All results below come from a machine-learned surrogate that estimates what the named method would give; none is a calculation or measurement. Some random noise has been added.

For the binding energy of the added interstitial for Mn at an interstitial site bound to a monovacancy with four Al substituted in its first shell in diamond cubic Si (Fd-3m) (remark: all defects neutral), the ML-predicted hybrid DFT (HSE06) value is about 2.1 eV.
We report the ML-predicted hybrid DFT (HSE06) incremental interstitial binding energy for α-germanium containing a single Al interstitial attached to the vacancy-centred AsV cluster (remark: all defects neutral) as 5.4 eV.
We consider Hf at an interstitial site bound to the dopant-decorated vacancy As3V in diamond-cubic Ge (Fd-3m), for which the ML-predicted hybrid DFT (HSE06) attachment energy (one extra neutral interstitial joining a neutral cluster, positive if bound) is 2.8 eV.
ML-predicted hybrid DFT (HSE06) puts the binding energy for neutral defects (positive if bound) for F at a substitutional site next to an interstitial F atom in germanium (Ge) at about 1.7 eV.
As for the (Br_{Ge}–Ru_{Si}) defect complex in zinc-blende Si0.5Ge0.5 (an ordered alloy), the pair binding energy (positive if bound) for neutral defects with ML-predicted hybrid DFT (HSE06) comes out at 1.7 eV.
Using ML-predicted hybrid DFT (HSE06), we find that the association energy for neutral pair from neutral constituents (positive = bound) for the (Na$_{Si}$ + Au$_{Si}$) complex in zinc-blende SiGe (an ordered alloy) is about 0.5 eV.
